Please note that all values here are machine-learned estimates of the indicated method's results, not actual calculations or measurements. Some random noise has been added.

The neutral binding energy (referenced to the two isolated neutral defects, positive if pairing is favoured) that estimated HSE06 assigns to C occupying one Si site directly beside substitutional Sb on the Si site in SiGe, ordered as zinc blende (the real alloy is random) is 0.7 eV.
In the estimated r2SCAN description of Zr5Si3 (Mn5Si3 type) on Ge(110) with interstitial H at the interface (remark: an idealized interface), the dopant segregation energy is about -1.5 eV.
When a single Zn atom replacing Si at the TiB2/Si(111) interface (remark: an idealized interface) is treated with estimated r2SCAN, the interfacial dopant segregation energy is -1.8 eV.
In estimated r2SCAN+rVV10, the relaxed work of separation (impurity left on the energetically preferred surface) associated with Mo(110) on TaN-ended Ta2N(11-21) (ε-Fe2N structure) with an amount of N equivalent to 0.19 ML trapped beneath the film (remark: this method has passed no lab check, and failed one on pairs that react) is 4.1 J/m².
In this work, the segregation energy (best interface site versus semiconductor bulk, negative values favour pile-up) for an interstitial S atom placed at the Bi (arsenic type)-on-Si(001) interface (remark: an idealized interface) at the estimated r2SCAN level is -3.36 eV.
Within the estimated HSE06 approximation, the neutral-pair binding energy (positive when the pair is more stable than its separate neutral parts) for a single Cr atom replacing Ge in the first coordination shell of one Al atom in an interstitial position in germanium takes the value 2.5 eV.
Estimated HSE06 | a single Ag atom replacing Si immediately neighbouring one Co atom in place of a host Si atom in SiGe, ordered as zinc blende (the real alloy is random) | defect binding energy (pair and separate parts all uncharged, positive means bound) | 0.1 eV
For the defect-defect binding energy for a defect pair in LaAlO3 (R-3c) with Y at a site normally held by La next to a single Fe interstitial (remark: all defects neutral), the estimated HSE06 value is 1.43 eV.
The estimated HSE06 value of the neutral complex binding energy for Mo on the Hf sublattice with the Pd interstitial as its nearest neighbour in HfO2 (Pca21) is 5.3 eV.
With the estimated HSE06 functional, the pairwise binding energy for the nearest-neighbour configuration of one vanadium atom in an interstitial position and one Ti atom in an interstitial position in WSe2 (P63/mmc) (remark: all defects neutral) works out to 1.4 eV.
This section concerns one Ta atom in an interstitial position placed at the VGe2-on-SiGe(110) interface (remark: an idealized interface), whose segregation energy (best interface site versus semiconductor bulk, negative values favour pile-up) in estimated r2SCAN is -2.3 eV.
For the binding energy (neutral pair relative to its separate neutral parts, positive if bound) for a defect pair in Si (Fd-3m) with Sr on the Si sublattice next to Mg on a host lattice site, the estimated HSE06 value is about 2.56 eV.
Q: What is the estimated r2SCAN+rVV10 separation energy per unit area (after relaxation, impurity kept on the side that minimizes the energy) for a layer of Ta(110) on a substrate of M′-fergusonite-type YTaO4(010) with F at 1.9 atoms per nm² sandwiched between them (remark: this method failed a lab check: a work of adhesion's change between two substrates)? A: 1.62 J/m².
The estimated r2SCAN number for the interfacial work of separation of CuAl2-type Ni2B(101) coated with Ir(111), with 2.1 Al atoms per square nanometre at the boundary (remark: not checked against measurements) is 3.49 J/m².
